At the ML-r²SCAN+rVV10 level, SrLaAgSeS2 in Cmcm (remark: without LO-TO splitting) shows a highest zone-center phonon frequency of 253 cm⁻¹.

According to ML-r²SCAN, NaInCr4S8 in F-43m (remark: without LO-TO splitting) has a highest zone-center phonon frequency of 376 cm⁻¹.